# ML estimates for real and hypothetical materials

ML-r2SCAN+rVV10 run on cubic AlP(110) on a CaAl2O4(001) [Pnma] substrate (remark: this method failed a lab check) finished: work of separation (WoS) = 1.11 J m⁻²
ML-r2SCAN+rVV10 run on Fm-3m Li2O(111) on P42/mnm TiO2(110) (remark: this method failed a lab check) finished: work of separation (WoS) = 0.60 J m⁻²
ML-r2SCAN+rVV10 run on fluorite ThO2(111) on a tetragonal CdSnAs2(101) substrate (remark: this method failed a lab check) finished: work of separation (WoS) = 0.43 J m⁻²
ML-r2SCAN+rVV10 run on fcc Al(110) on a tetragonal SrWO4(101) substrate (remark: this method failed a lab check) finished: work of separation (WoS) = 0.62 J m⁻²
ML-r2SCAN+rVV10 run on tetragonal InGaP2(100) [zincblende (110)] on a zinc-blende AlSb(100) substrate, lattice match 2 (remark: this method failed a lab check) finished: work of separation (WoS) = 1.12 J m⁻²
ML-r2SCAN+rVV10 run on C15 LuIr2(100) on a tetragonal MoO2(101) substrate (remark: this method failed a lab check) finished: work of separation (WoS) = 3.47 J m⁻²
ML-r2SCAN+rVV10 run on R-3m CaCN2(01-12) on P63mc CdO(10-10) (remark: this method failed a lab check) finished: work of separation (WoS) = 0.92 J m⁻²
ML-r2SCAN+rVV10 run on orthorhombic CsS(101) on an orthorhombic Bi2GeO5(110) substrate (remark: this method failed a lab check) finished: work of separation (WoS) = 0.59 J m⁻²
ML-r2SCAN+rVV10 run on cubic Li2S(110) on a tetragonal GeO2(110) substrate (remark: this method failed a lab check) finished: work of separation (WoS) = 0.88 J m⁻²
ML-r2SCAN+rVV10 run on cubic TiN(100) on a monoclinic HfO2(11-1) substrate (remark: this method failed a lab check) finished: work of separation (WoS) = 1.36 J m⁻²
ML-r2SCAN+rVV10 run on FeB-type ZrGe(110) on a cubic ScPtSb(110) substrate, lattice match 2 (remark: this method failed a lab check) finished: work of separation (WoS) = 1.99 J m⁻²
ML-r2SCAN+rVV10 run on tetragonal Y2BiO2(101) on a hexagonal AlN(10-10) substrate (remark: this method failed a lab check) finished: work of separation (WoS) = 1.60 J m⁻²
ML-r2SCAN+rVV10 run on orthorhombic Ba3P4(110) on a rock-salt LiF(100) substrate (remark: this method failed a lab check) finished: work of separation (WoS) = 0.28 J m⁻²
ML-r2SCAN+rVV10 run on Cmcm Pd3Te2(010) on Pnma Sb2Se3(100) (remark: this method failed a lab check) finished: work of separation (WoS) = 0.67 J m⁻²
ML-r2SCAN+rVV10 run on monoclinic ZnWO4(110) on a cubic Tm2O3(110) substrate (remark: this method failed a lab check) finished: work of separation (WoS) = 2.13 J m⁻²
ML-r2SCAN+rVV10 run on cubic Xe(100) on a rock-salt TmN(100) substrate (remark: this method failed a lab check) finished: work of separation (WoS) = 0.19 J m⁻²
ML-r2SCAN+rVV10 run on cubic RbCl(110) on a hexagonal InGaO3(10-10) substrate (remark: this method failed a lab check) finished: work of separation (WoS) = 0.56 J m⁻²
ML-r2SCAN+rVV10 run on P63/mmc Co(10-11) on Fd-3m Si(100) (remark: this method failed a lab check) finished: work of separation (WoS) = 3.65 J m⁻²
ML-r2SCAN+rVV10 run on tetragonal TaP(101) on a fcc Cu(100) substrate, lattice match 2 (remark: this method failed a lab check) finished: work of separation (WoS) = 3.10 J m⁻²
ML-r2SCAN+rVV10 run on Fm-3m Ag(111) on Pnma Sb2S3(100) (remark: this method failed a lab check) finished: work of separation (WoS) = 0.62 J m⁻²
ML-r2SCAN+rVV10 run on C49 ZrSi2(001) on a rhombohedral ZnTiO3(10-14) substrate (remark: this method failed a lab check) finished: work of separation (WoS) = 1.37 J m⁻²
ML-r2SCAN+rVV10 run on Imma SiB3(110) on R-3m RbSmS2(0001) (remark: this method failed a lab check) finished: work of separation (WoS) = 0.28 J m⁻²
ML-r2SCAN+rVV10 run on Fm-3m TaN(100) on P42/mnm MgF2(100) (remark: this method failed a lab check) finished: work of separation (WoS) = 0.88 J m⁻²
ML-r2SCAN+rVV10 run on tetragonal HgCdTe2(100) [zincblende (110)] on a tetragonal CuInS2(101) substrate (remark: this method failed a lab check) finished: work of separation (WoS) = 0.49 J m⁻²